Neural-network predictions for known or invented materials

formula, symmetry, system, functional, migration energy ΔEm [eV]
AlBO3, P-4n2, "B migration by the vacancy mechanism, charge: 3, path: the easiest", ML-HSE06 on a learned potential's paths, 2.62
SrMg2As2, P-3m1, "Mg migration by the vacancy mechanism, charge: 3, path: the easiest", ML-r2SCAN+rVV10 on a learned potential's paths, 1.04